These calculated values have been blurred a little, so none is exact.

Within the approximate HSE approximation, the binding energy (positive if they attract) (v_O(-1) + v_O(0) → v_O–v_O(-1)) for a vacancy of O next to a vacancy of O in cubic Y2O3 (Ia-3) takes the value about -0.13 eV.
Approximate PBE0 | the silicon-vacancy pair (Si_Hf–V_O) in polar orthorhombic hafnium oxide (Pca21, no. 29) | binding energy (positive if they attract) (Si_Hf(0) + v_O(0) → Si_Hf–v_O(0)) | about 1.0 eV
Property: binding energy (positive if they attract) (F_O(+1) + Mg_Ti(-2) → F_O–Mg_Ti(-1)); system: the fluorine-magnesium pair (F_O–Mg_Ti) in tetragonal strontium titanate (remark: sensitive to the host's soft mode; the perfect host can distort, which the reference lacks); approximate r²SCAN value: about 0.01 eV.
In this work, the binding energy (positive if they attract) (Cl_S(+1) + Mo_W(0) → Cl_S–Mo_W(+1)) for the chlorine-molybdenum pair (Cl_S–Mo_W) in 2H-tungsten disulfide (P63/mmc, no. 194) at the approximate HSE level is about -0.15 eV.
For the aluminum-carbon pair (Al_Zr–C_O) in monoclinic HZO (Pc, no. 7, alloy in an ordered configuration) (remark: the host may rearrange around Al_Zr–C_O(+5); Al_Zr–C_O(+5) may not be converged; the host may rearrange around Al_Zr(+1); the host may rearrange around C_O(+6); C_O(+6) may not be converged), we find the approximate HSE binding energy (positive if they attract) (Fermi level at the host's own trapped hole's level) to be 2.26 eV.
Modelling Nb on Hf's site next to interstitial F in monoclinic HfO2 (P21/c) (remark: Nb_Hf–F_i can rearrange into a lower defect; F_i can rearrange into a lower defect) with approximate PBE0, one finds that the binding energy (positive if they attract) (Nb_Hf(+1) + F_i(-1) → Nb_Hf–F_i(0)) is about 0.3 eV.
Using approximate HSE, we find that the binding energy (positive if they attract) (C_S(-1) + O_S(0) → C_S–O_S(-1)) for the carbon-oxygen pair (C_S–O_S) in 2H-molybdenum disulfide (P63/mmc, no. 194) (remark: C_S–O_S(-1) has its parts in two layers) is about 0.10 eV.
Estimated binding energy (positive if they attract) (Fermi level at the conduction band's bottom) for the sulfur-tin pair (S_As–Sn_Ga) in gallium arsenide (approximate HSE): 0.07 eV.
The approximate r²SCAN prediction for the binding energy (positive if they attract) (B_Si(0) + F_O(+1) → B_Si–F_O(+1)) of the boron-fluorine pair (B_Si–F_O) in hafnon (hafnium silicate) is about 0.86 eV.
For the hafnium-hafnium pair (Hf_Al–Hf_Al) in θ-alumina, we find the approximate PBE0 binding energy (positive if they attract) (Hf_Al(0) + Hf_Al(0) → Hf_Al–Hf_Al(0)) to be 0.78 eV.
The approximate r²SCAN binding energy (positive if they attract) (O_C(0) + v_Si(-2) → O_C–v_Si(-2)) for the oxygen-vacancy pair (O_C–V_Si) in 4H-silicon carbide (remark: v_Si can rearrange into a lower defect) is 4.8 eV.
Approximate r²SCAN | the oxygen-vacancy pair (O_As–V_Al) in aluminum arsenide (remark: v_Al can rearrange into a lower defect) | binding energy (positive if they attract) (O_As(+1) + v_Al(-3) → O_As–v_Al(-2)) | 2.72 eV
Estimated binding energy (positive if they attract) (P_Si(+1) + Si_Hf(0) → P_Si–Si_Hf(+1)) for the phosphorus-silicon pair (P_Si–Si_Hf) in tetragonal hafnium silicate (I41/amd, no. 141) (approximate r²SCAN): 0.6 eV.
